Estimated by a model fitted to DFT

1. HfSiO4 (space group I41/amd), substitutional arsenic on the oxygen sublattice next to substitutional yttrium on the hafnium sublattice: ML-HSE06 (remark: shallow levels aren't counted) +2/+1 level below the conduction band minimum 5.21 eV
2. HfZrO4 (space group Pc), Ba occupying one Zr site and La occupying one Hf site on neighbouring sites, an ordered alloy: estimated HSE06 (remark: shallow levels aren't counted) ε(0/-1) measured down from the conduction band edge 4.74 eV
3. beta-Ga2O3, Ge on Ga's site next to Si on O's site: estimated HSE06 (remark: shallow levels aren't counted) distance of the +6/+5 level below the conduction band 3.8 eV
4. 4H-SiC, first-neighbour pair formed by one Ga atom in place of a host C atom and the As-on-Si substitution: ML-predicted HSE06 (remark: shallow levels aren't counted) +1/0 level below the conduction band minimum 2.42 eV
5. zinc-blende ZnSe, Zr in place of one Zn atom next to a K_i interstitial: estimated HSE06 (remark: shallow levels aren't counted) ε(+3/+2) measured down from the conduction band edge 0.99 eV
6. silicon, complex of P at a Si site and a C_i interstitial: ML-estimated HSE06 (remark: shallow levels aren't counted) transition level below conduction band (+1/0) 0.57 eV
7. monoclinic HfO2 (space group P21/c), substitutional sodium on the hafnium sublattice paired with a tungsten atom occupying a hafnium site: ML-HSE06 (remark: shallow levels aren't counted) CBM-referenced depth of ε(+2/+1) 5.25 eV
8. β-Si3N4, substitutional P on the N site directly beside substitutional Ti on the Si site: ML-estimated HSE06 (remark: shallow levels aren't counted) transition level below conduction band (+3/+2) 5.21 eV
9. w-AlN, Ga occupying one N site adjacent to substitutional Y on the Al site: estimated HSE06 (remark: shallow levels aren't counted) transition level below conduction band (0/-1) 2 eV
10. zinc-blende GaAs, complex of a Li_Ga substitution and an extra, interstitial F atom: ML-estimated HSE06 (remark: shallow levels aren't counted) energy of the +1/0 transition below the conduction band bottom 1.27 eV
11. wurtzite GaN (space group P63mc), Zr_Ga-Ni_i pair: ML-estimated HSE06 (remark: shallow levels aren't counted) ε(+3/+2) measured down from the conduction band edge 2.97 eV
12. rutile SnO2, complex of substitutional C on the O sublattice and Nb in place of one Sn atom: ML-HSE06 (remark: shallow levels aren't counted) 0/-1 thermodynamic level below the CBM 0 eV
13. monoclinic ZrO2, boron atom occupying a zirconium site paired with calcium substituting for zirconium: surrogate HSE06 (remark: shallow levels aren't counted) +1/0 level below the conduction band minimum 4.43 eV
14. zinc-blende GaP (space group F-43m), Ti on Ga's site next to Y on Ga's site: ML-predicted HSE06 (remark: shallow levels aren't counted) ε(+1/0) measured down from the conduction band edge 1.2 eV
15. cubic Y2O3, C-on-O substitution paired with the F_i defect at nearest-neighbour distance: estimated HSE06 (remark: shallow levels aren't counted) distance of the +5/+3 level below the conduction band 3.53 eV
16. sapphire (Al2O3), Cu_i defect adjacent to Fe on the Al sublattice: surrogate HSE06 (remark: shallow levels aren't counted) depth of the -2/-3 level below the CBM 0.03 eV